{"compound": "glassy Fe-B-Al (37 at.% B and 6 at.% Al, balance Fe, density 2.475 g/cm³)", "method": "ML-r²SCAN+rVV10", "remark": "a learned potential made the glass", "formation energy [eV/atom]": 0.15}
{"compound": "amorphous Fe70Ni19Zr11", "method": "ML-r2SCAN", "remark": "a learned potential made the glass", "formation energy [eV/atom]": 0.03}
{"compound": "lanthanum hafnium silicon oxide glass (Hf/(La+Hf+Si) = 0.3, Si/(La+Hf+Si) = 0.3)", "method": "ML-r²SCAN+rVV10", "remark": "a learned potential made the glass", "formation energy [eV/atom]": -3.56}
{"compound": "amorphous La69C12H12N7 at 2.488 g/cm³", "method": "ML-r²SCAN+rVV10", "remark": "a learned potential made the glass", "formation energy [eV/atom]": -0.21}